Estimated by a model fitted to DFT

Task: estimate the ML-predicted r²SCAN+rVV10 result for AuSn(10-11) (P6_3/mmc) on a PdSi(101) (Pnma) substrate.
Answer: W_sep 1.88 J/m2

Q: What does ML-predicted r²SCAN+rVV10 give for Im-3m Ta(100) on Cmcm BaZnOS(010) (remark: this method failed a lab check: work of separation)?
A: The W_sep is 1.19 J/m2.

Q: What does ML-predicted r²SCAN+rVV10 give for Pmn21 AgCd2GaS4(100) on Fm-3m NaF(100)?
A: The W_sep is 0.29 J/m2.

Task: estimate the ML-predicted r²SCAN+rVV10 result for RbLuS2(0001) (R-3m) on an YTaO4(010) (P2/c) substrate.
Answer: W_sep 0.29 J/m2

Task: estimate the ML-predicted r²SCAN+rVV10 result for BN(110) (F-43m) on a ZnTiO3(10-14) (R-3) substrate.
Answer: W_sep 1.98 J/m2

Task: estimate the ML-predicted r²SCAN+rVV10 result for P63/mmc Dy(0001) on Fd-3m LaMg2(110).
Answer: W_sep 1.99 J/m2

Task: estimate the ML-predicted r²SCAN+rVV10 result for ThO2(110) (Fm-3m) on a Sr3As4(010) (Fdd2) substrate.
Answer: W_sep 0.91 J/m2

Task: estimate the ML-predicted r²SCAN+rVV10 result for FeNi(100) (P4/mmm) on a Hf(10-11) (P6_3/mmc) substrate.
Answer: W_sep 4.4 J/m2

Task: estimate the ML-predicted r²SCAN+rVV10 result for Pnma PdGe(111) on Pnma ScAlO3(100) (remark: this method failed a lab check: work of separation).
Answer: W_sep 1.03 J/m2

Task: estimate the ML-predicted r²SCAN+rVV10 result for PdTe(0001) (P6_3/mmc) on a SrGd2O4(100) (Pnma) substrate (remark: this method failed a lab check: work of separation).
Answer: W_sep 0.96 J/m2

Q: What does ML-predicted r²SCAN+rVV10 give for Fm-3m PbS(110) on R-3m RbErO2(10-14)?
A: The W_sep is 0.63 J/m2.

Task: estimate the ML-predicted r²SCAN+rVV10 result for Ca(110) (Fm-3m) on a MgGeP2(001) (I-42d) substrate (remark: this method failed a lab check: work of separation).
Answer: W_sep 2.87 J/m2

Task: estimate the ML-predicted r²SCAN+rVV10 result for Im-3m W(100) on F-43m InAs(100) (remark: this method failed a lab check: work of separation).
Answer: W_sep 3.4 J/m2

Task: estimate the ML-predicted r²SCAN+rVV10 result for LaSb(100) (Fm-3m) on a TiW(110) (Fd-3m) [bcc (110)] substrate.
Answer: W_sep 2.09 J/m2

Task: estimate the ML-predicted r²SCAN+rVV10 result for PrPt2(100) (Fd-3m) on a Co2AlSi2(01-11) (P-3m1) substrate.
Answer: W_sep 3.15 J/m2

Task: estimate the ML-predicted r²SCAN+rVV10 result for Ba2In2O5(100) (Ima2) on a Cu3TaTe4(100) (P-43m) substrate.
Answer: W_sep 1.1 J/m2